# Output of a DFT surrogate for known or invented materials (not first-principles results)

[ML-r2SCAN+rVV10] CaO(100) covered by ScGe(111) (remark: this method failed a lab check): ideal work of separation = 0.80 J/m2
[ML-DFT-r2SCAN] Ba3BeSe4 (I4/mmm), (112) surface: IP = 4.17 eV